{"formula": "HfZn2 contact on CdSe(10-10)", "xc": "ML-r2SCAN", "interface energy per unit area [J m-2]": 0.1}
{"formula": "TiPt3 contact on SiGe(110)", "xc": "ML-r2SCAN", "interface energy per unit area [J m-2]": 0.1}